ML-HSE06+SOC predicts that Si0.03125Ge0.96875/Si0.21875Ge0.78125 on GaP(001) (remark: this method failed a lab check) has a VBM of the first layer relative to the second layer of 0.2 eV.

ML-HSE06+SOC gives Al0.3125Ga0.6875As0.5P0.5/AlSb on GaSb(001) (remark: this method failed a lab check) a VBM of the first layer relative to the second layer of -0.1 eV.

ML-HSE06+SOC predicts that In0.5Al0.125Ga0.375As/In0.375Ga0.625As on InAs0.125P0.875(110) (remark: this method failed a lab check) has a VBM of the first layer relative to the second layer of -0.1 eV.

ML-HSE06+SOC gives the In0.875Al0.125P/GaAs0.5625Sb0.4375 interface on In0.75Ga0.25As(110) (remark: this method failed a lab check) a VBM of the first layer relative to the second layer of -0.8 eV.

ML-HSE06+SOC predicts that the In0.9375Ga0.0625As/InAs0.5P0.5 interface on GaP(001) (remark: this method failed a lab check) has a VBM of the first layer relative to the second layer of 0.3 eV.

ML-HSE06+SOC gives the In0.5625Al0.4375As/InP0.6875Sb0.3125 interface on GaSb(001) (remark: this method failed a lab check) a VBM of the first layer relative to the second layer of -0.2 eV.

ML-HSE06+SOC gives the Ge0.875Sn0.125/Al0.5Ga0.5As0.4375Sb0.5625 interface on Si0.5Ge0.5(001) (remark: this method failed a lab check) a VBM of the first layer relative to the second layer of 0.4 eV.

ML-HSE06+SOC predicts that the GaAs/AlAs0.25Sb0.75 interface on InP(001) (remark: this method failed a lab check) has a VBM of the first layer relative to the second layer of -0.1 eV.

ML-HSE06+SOC predicts that In0.6875Ga0.3125As/Al0.5Ga0.5Sb on GaSb(110) (remark: this method failed a lab check) has a VBM of the first layer relative to the second layer of -0.3 eV.

ML-HSE06+SOC predicts that the ZnO/In0.0625Al0.9375N interface on GaN(10−10) (remark: this method failed a lab check) has a VBM of the first layer relative to the second layer of 0.6 eV.

ML-HSE06+SOC predicts that Al0.4375Ga0.5625As/Al0.75Ga0.25P on GaAs(001) (remark: this method failed a lab check) has a VBM of the first layer relative to the second layer of 0.5 eV.

ML-HSE06+SOC predicts that the In0.3125Ga0.6875As/Al0.125Ga0.875As interface on InP(001) (remark: this method failed a lab check) has a VBM of the first layer relative to the second layer of 0.0 eV.

ML-HSE06+SOC predicts that the Ge0.96875Sn0.03125/Al0.25Ga0.75As0.125Sb0.875 interface on GaAs(001) (remark: this method failed a lab check) has a VBM of the first layer relative to the second layer of -0.2 eV.

ML-HSE06+SOC predicts that the Zn0.8125Mg0.1875Te/Hg0.4375Mg0.5625Se interface on InP(001) (remark: this method failed a lab check) has a VBM of the first layer relative to the second layer of 0.9 eV.

ML-HSE06+SOC gives the GaAs0.0625Sb0.9375/GaSb interface on AlSb(110) (remark: this method failed a lab check) a VBM of the first layer relative to the second layer of 0.0 eV.

ML-HSE06+SOC gives the GaAs0.6875P0.3125/Al0.375Ga0.625As interface on Ge(110) (remark: this method failed a lab check) a VBM of the first layer relative to the second layer of 0.1 eV.

ML-HSE06+SOC gives the Al0.4375Ga0.5625As/In0.3125Ga0.6875P interface on Ge(110) (remark: this method failed a lab check) a VBM of the first layer relative to the second layer of 0.2 eV.

ML-HSE06+SOC predicts that the GaAs0.0625Sb0.9375/InP0.5Sb0.5 interface on AlSb(001) (remark: this method failed a lab check) has a VBM of the first layer relative to the second layer of 0.3 eV.

ML-HSE06+SOC predicts that the Hg0.4375Cd0.5625S0.375Se0.625/Cd0.3125Mg0.6875S0.4375Se0.5625 interface on InSb(001) (remark: this method failed a lab check) has a VBM of the first layer relative to the second layer of 0.6 eV.

ML-HSE06+SOC predicts that In0.125Al0.1875Ga0.6875Sb/AlAs0.4375Sb0.5625 on AlSb(001) (remark: this method failed a lab check) has a VBM of the first layer relative to the second layer of 0.5 eV.

ML-HSE06+SOC gives the Al0.75Ga0.25P/Al0.375Ga0.625P interface on GaAs0.1875P0.8125(001) (remark: this method failed a lab check) a VBM of the first layer relative to the second layer of -0.2 eV.

ML-HSE06+SOC gives the In0.1875Ga0.8125As0.3125P0.6875/Al0.5Ga0.5As interface on GaAs(110) (remark: this method failed a lab check) a VBM of the first layer relative to the second layer of 0.0 eV.

ML-HSE06+SOC gives the In0.1875Ga0.8125As0.5625P0.4375/GaAs0.625Sb0.375 interface on Ge(110) (remark: this method failed a lab check) a VBM of the first layer relative to the second layer of -0.7 eV.

ML-HSE06+SOC predicts that the In0.3125Ga0.6875As/Al0.1875Ga0.8125As interface on In0.25Al0.75As(001) (remark: this method failed a lab check) has a VBM of the first layer relative to the second layer of 0.1 eV.